Estimates for ideal, clean interfaces

surrogate r²SCAN+rVV10 predicts that I-4 Ni3P(100) on Pm-3m SrHg(100) has a work of separation of 2.44 J/m².